Ca32Ag18Pd7 [R3m] was studied in ML-r²SCAN, where its predicted VBM–CBM gap equals 0.00 eV.
the Ta3In/amorphous SiO2 interface was studied in ML-r²SCAN (remark: a learned potential made the glass), where its unrelaxed work of adhesion equals 0.70 J/m2.
La2Ag3GaAl4 [R-3] was studied in ML-r²SCAN, where its formation enthalpy equals -0.42 eV per atom.
Within ML-r²SCAN+rVV10 with HSE06 band edges, Bi(0001) on La-ended La2SiO5(010) (X1 oxyorthosilicate structure) is found to have an Ec − EF at the interface of 2.87 eV.